Neural-network predictions for materials that may not exist (not calculations).

With ML-r2SCAN+rVV10, we obtain for SmGd<sub>7</sub>Po<sub>7</sub>H<sub>8</sub>Se (P-1) an electron effective mass of 1.54 m_e.